# Surrogate-model predictions for real and hypothetical materials

[ML-r2SCAN meta-GGA] B1 Co2 Si1 Zr1 (I4mm, no. 107): formation energy = -0.67 eV per atom
[ML-HSE06 hybrid DFT] PbInF7 (P21/m): electronic permittivity = 2.56
[ML-HSE06 hybrid DFT] In2 Na1 Te2 (C2/m, no. 12): predicted band gap = 0.49 eV
[ML-r2SCAN+rVV10 with HSE06 band edges] Bi3 Ca5 F1 (I4/mcm, no. 140), H dopant on a Bi site, at the allowed chemical potentials that minimize its formation energy (remark: further charges may be stable): formation energy with Fermi level in mid gap = 1.16 eV
[ML-HSE06 hybrid DFT] Lu1 Nb1 O4 (P2/c, no. 13), O-site vacancy (remark: further charges may be stable): transition level above valence band (0/-1) = 4.43 eV
[ML-BEEF-vdW, on RPBE's structures] Mo12 N1 O3 Sc4 V4(10-11) slab (R-3m, no. 166): adsorption energy of CO by BEEF-vdW = -2.48 eV
[ML-r2SCAN meta-GGA] amorphous Zr64La36 oxynitride with 33% N (remark: a learned potential made the glass): static dielectric constant = 27.1
[ML-HSE06 hybrid DFT] Ni1 O3 Sn1 (Pnma, no. 62), Cl dopant on an O site (remark: further charges may be stable): transition level above valence band (+1/0) = 3.01 eV
[ML-r2SCAN meta-GGA] amorphous W74P13Mo7C6 (remark: a learned potential made the glass): density = 16.06 g/cm³
[ML-HSE06 hybrid DFT] RbLuP2O7 (P21/c), F on O's site (remark: further charges may be stable): transition level above valence band (+1/0) = 4.43 eV
[ML-r2SCAN+rVV10] amorphous Ta55Mo45 oxide (remark: a learned potential made the glass): density = 6.08 g/cm³
[ML-r2SCAN+U] Cu6 Gd4 Ho2 O15 (Cmm2, no. 35) (remark: without LO-TO splitting): highest zone-center phonon = 661 cm⁻¹